{"compound": "Ca1 La16 Ru7 Si7 Zn1", "space_group": "P3m1", "method": "ML-r2SCAN", "incompressibility [GPa]": 58}
{"compound": "PrNbO4(110)/tetragonal BaTiO3(100) heterojunction", "method": "ML-r2SCAN+rVV10 with HSE06 band edges", "remark": "4f levels left out", "valence band offset of PrNbO4 with respect to BaTiO3 [eV]": -0.3}
{"compound": "amorphous Ge63Se37", "method": "an ML model of a learned potential", "dens. [g/cc]": 4.7}
{"compound": "Pb(111)/ε-TaN-structured TaN(11−20) interface", "method": "ML-r2SCAN+rVV10", "remark": "this method failed a lab check", "interface separation energy [J/m2]": 0.9}